Estimates, from a fitted model

For each compound: ML-estimated thermal conductivity [W m⁻¹ K⁻¹]; ML-estimated characteristic Debye temperature [K]; ML-estimated polycrystalline bulk modulus [GPa]; ML-estimated melting point [K]; ML-estimated hardness H [HV]
CuSbSeCl2 (space group Cmcm) 0.88, 210, 36.6, 670, 109
Sr₄V₂Se₃O₁₈ 1.96, 364, 69, 1300, 379
SnSe0.96S0.04 (space group Pnma) 1.34, 190, 33.2, 1000, 68
Ge3CoAs4 4.10, 329, 77, 920, 586
BaGa₂SiSe₆ 0.65, 220, 39.5, 1200, 426
CsAg₅S₃ (cesium silver sulfide) 0.228, 164, 39.2, 1000, 62
InGeSe₃ 1.47, 188, 38.2, 1000, 175
Gd₃Mg₀.₅SiSe₀.₁₅S₆.₈₅ 1.03, 292, 71, 1600, 423
Bi₄As₃PbBrO₁₄ 1.08, 260, 70, 1200, 310
Sm₀.₀₁Yb₀.₉₉VO₄ (samarium ytterbium vanadium oxide) 4.26, 424, 142, 2100, 793
Ca₀.₂₅Sr₀.₇₅SnO₃ (calcium strontium tin oxide) (space group Pnma, orthorhombic) 2.82, 524, 165, 2100, 970
MnC₀.₉Ge₀.₁O₃ 3.48, 516, 113, 1300, 255
KSbRh 15.1, 183, 28.1, 1100, 256
RbSe (rubidium selenide) 0.84, 150, 16.3, 880, 67
PbSe3 0.88, 153, 27.8, 890, 88
LiEuN (lithium europium nitride) (space group Pnma, orthorhombic) 3.93, 324, 60, 1400, 431